Surrogate-model predictions:

Al1 Se3 Y1 (Cmcm, #63), selenium-on-yttrium antisite (SeY) by ML-HSE06 (remark: further charges may be stable) -> E(0/−) - E_VBM 0.66 eV
boron monoselenide (BSe) (R-3m, #166), substitutional carbon impurity at the selenium site (CSe) by ML-DD-RSH-CAM (remark: further charges may be stable) -> E(0/−) - E_VBM 0.85 eV
arsenic mononitride (AsN) (P6₃mc, #186), substitutional germanium impurity at the arsenic site (GeAs) by ML-r2SCAN (remark: further charges may be stable) -> E(0/−) - E_VBM 0.68 eV
B1 Cl2 Cs1 O3 Zn2 (R32, #155), chlorine vacancy (VCl) by ML-r2SCAN with HSE06 band edges (remark: further charges may be stable) -> E(0/−) - E_VBM 4.71 eV
boron monoarsenide (BAs) (F-43m, #216), hydrogen at an interstitial site (Hᵢ) by ML-r2SCAN with HSE06 band edges (remark: further charges may be stable) -> E(0/−) - E_VBM 1.03 eV
As2 Ga1 Sc1 (Pna2₁, #33), arsenic interstitial (Asᵢ) by ML-HSE06 (remark: further charges may be stable) -> E(0/−) - E_VBM 0.80 eV
beta-thallium(I) tellurite, substitutional fluorine impurity at the tellurium site (FTe) by ML-r2SCAN+rVV10 with HSE06 band edges (remark: further charges may be stable) -> E(0/−) - E_VBM 1.21 eV
Ba2SrTeO6 (R-3), La on Sr's site by ML-HSE06 (remark: further charges may be stable) -> E(0/−) - E_VBM 4.36 eV